# Neural-network predictions

- K2Ba3Sb3 (P63/mcm): ML-r2SCAN+rVV10 Young's modulus E 32.7 GPa
- Ni3GeSi2O9 (P21/m): ML-r2SCAN+U Young's modulus E 182 GPa